Surrogate-model predictions for materials that may not exist.

| compound | symmetry | system | method | lattice thermal conductivity κL [W/(m·K)] |
|---|---|---|---|---|
| monoclinic Ca4ZnO5 | C2/m, #12 | absolute temperature 300 K | ML-r²SCAN | 3.1 |
| tetragonal Sr2GeP4S10 | P42/mbc, #135 | absolute temperature 300 K | ML-r²SCAN+rVV10 | 0.9 |
| cubic Rb2LiInF6 | Fm-3m, #225 | absolute temperature 300 K | ML-r²SCAN | 1.6 |
| Sr2CuO2Cl | R-3m | at 300 K | ML-r²SCAN | 5 |